Estimates for ideal, clean interfaces

Compound	Theory	Remark	Work of separation W_sep [J m⁻²]
Ti2AlC(0001) on NbB2(10-11)	ML-predicted r2SCAN+rVV10	-	4.47
Pd4S(100) on Fe4N(100)	ML-predicted r2SCAN+rVV10	-	4.41
P-3m1 Sb2Te(0001) on I4/mcm BaTe2(100)	ML-predicted r2SCAN+rVV10	this method failed a lab check: work of separation	0.41
Pm-3m HfIr3(100) on I4/mcm Cr5B3(101)	ML-predicted r2SCAN+rVV10	-	6.21
Cr(110) on cubic C(110)	ML-predicted r2SCAN+rVV10	this method failed a lab check: work of separation	5.96
SrHg(110) on LaTaO4(100)	ML-predicted r2SCAN+rVV10	this method failed a lab check: work of separation	1.34
Ca(100) on Pd(100)	ML-predicted r2SCAN+rVV10	-	3.36
YPt2(111) on Pd3Sn(100)	ML-predicted r2SCAN+rVV10	-	3.87
CuAl(11-2) on TaB2(10-11)	ML-predicted r2SCAN+rVV10	-	2.65
Fm-3m Ir2P(111) on Pm-3m TmMg(100)	ML-predicted r2SCAN+rVV10	-	4
Fm-3m Al(110) on P4/mmm NbRu(101)	ML-predicted r2SCAN+rVV10	-	3.32
TaN(10-11) (P-6m2) on Gd2BiO2(103)	ML-predicted r2SCAN+rVV10	-	2.67